Q: What does ML-DFT-r2SCAN give for rhombohedral cesium hexafluoroantimonate (CsSbF<sub>6</sub>) (space group R-3)?
A: The hole mass is 29 m_e.